Properties predicted by machine learning for known or invented materials (not simulated directly).

ML-r2SCAN+rVV10 run on Re(0001)/HfSi2(111) stack (remark: this method failed a lab check) finished: wetting angle = 76 °
ML-r2SCAN+rVV10 run on Ni(111) on LaAlO3(11−20) (rhombohedral perovskite structure) (remark: this method failed a lab check) finished: wetting angle = 115 °
ML-r2SCAN+rVV10 run on Au(001) on C-ended Ti3AlC(001) (antiperovskite structure) (remark: this method failed a lab check) finished: wetting angle = 15 °
ML-r2SCAN+rVV10 run on CuPd(110)/CaF2(111) stack (remark: this method failed a lab check) finished: wetting angle = 137 °
ML-r2SCAN+rVV10 run on Cu3Au(111) on Si-ended V3Si(111) (A15 structure) (remark: this method failed a lab check) finished: wetting angle = 16 °
ML-r2SCAN+rVV10 run on Cu(111) on MgB-ended MgB2(10−14) (aluminium diboride structure) (remark: this method failed a lab check) finished: wetting angle = 67 °
ML-r2SCAN+rVV10 run on Fe(110)/CeO2(111) stack (remark: this method failed a lab check) finished: wetting angle = 102 °
ML-r2SCAN+rVV10 run on Ta(110)/BaSO4(001) stack (remark: this method failed a lab check) finished: wetting angle = 139 °
ML-r2SCAN+rVV10 run on Ni(001)/YOF(0001) stack (remark: this method failed a lab check) finished: wetting angle = 143 °
ML-r2SCAN+rVV10 run on Au(001)/ZrC(110) stack (remark: this method failed a lab check) finished: wetting angle = 1 °
ML-r2SCAN+rVV10 run on Ag(001)/Na2O(111) stack (remark: this method failed a lab check) finished: wetting angle = 127 °
ML-r2SCAN+rVV10 run on Ca(001) on SiC(110) (zinc blende structure) (remark: this method failed a lab check) finished: wetting angle = 0 °